Formula & Space group & Theory & Remark & Result \\
\hline
VNi6Ir2 intermetallic & C2/m & ML-DFT (PBEsol) & - & bulk resistivity at room temperature 22.3 μΩ·cm \\
non-crystalline W64N36 (at.%, density 2.246 g/cm³) & - & ML-r2SCAN+rVV10 & a learned potential made the glass & energy of formation 0.09 eV/atom \\